Machine-learning estimates, not calculations

Pm-3m ScPd3(100) on Pm-3m Pd3Sn(111) was studied in ML-estimated r2SCAN+rVV10, where its interfacial work of separation equals 3.26 J/m².

Within ML-estimated r2SCAN+rVV10, a film of tetragonal Ca4Sb2O(001) on cubic Cs2SnCl6(100) is found to have an interfacial work of separation of 0.19 J/m².

a film of cubic LaPd3(110) on rhombohedral Ti8C5(01-15) was studied in ML-estimated r2SCAN+rVV10, where its interfacial work of separation equals 3.47 J/m².

Within ML-estimated r2SCAN+rVV10, a film of cubic Mo(111) on cubic PdSb2(111) is found to have an interfacial work of separation of 3.94 J/m².

P63mc PbI2(0001) on Fm-3m SrF2(111) was studied in ML-estimated r2SCAN+rVV10, where its interfacial work of separation equals 0.18 J/m².

Within ML-estimated r2SCAN+rVV10, a film of orthorhombic TaB(010) on hexagonal Sc5Si3(10-10) is found to have an interfacial work of separation of 3.99 J/m².

Within ML-estimated r2SCAN+rVV10, a film of cubic Mo(110) on orthorhombic TaIrTe4(001) is found to have an interfacial work of separation of 1.62 J/m².

Pm-3m CoAl(110) on Pm-3m Ti3AlN(110) was studied in ML-estimated r2SCAN+rVV10, where its interfacial work of separation equals 4.32 J/m².

a film of monoclinic Ca3WO6(10-1) on cubic Ba2MgWO6(110) was studied in ML-estimated r2SCAN+rVV10, where its interfacial work of separation equals 2.69 J/m².

Within ML-estimated r2SCAN+rVV10, a film of orthorhombic Cu3Sn(001) on cubic Na(100) is found to have an interfacial work of separation of 1.31 J/m².

Within ML-estimated r2SCAN+rVV10, Rh(001) on LaInO3(001) (remark: this method failed a lab check: a work of adhesion's change between two substrates) is found to have an interfacial work of separation of 2.15 J/m².

a film of cubic AlSb(110) on rhombohedral BiAlO3(11-20) was studied in ML-estimated r2SCAN+rVV10, where its interfacial work of separation equals 1.54 J/m².

a film of cubic Ge(100) on monoclinic HfSe3(001) was studied in ML-estimated r2SCAN+rVV10, where its interfacial work of separation equals 0.57 J/m².

Within ML-estimated r2SCAN+rVV10, a film of hexagonal LaZn5(10-10) on tetragonal Mo2B(211) is found to have an interfacial work of separation of 3.21 J/m².

Within ML-estimated r2SCAN+rVV10, Fm-3m LuS(100) on Pm-3m YPt3(100) is found to have an interfacial work of separation of 3.53 J/m².

Within ML-estimated r2SCAN+rVV10, Fddd TiSi2(001) on C2/c Y2SiO5(11-1) (remark: this method failed a lab check: work of separation) is found to have an interfacial work of separation of 1.28 J/m².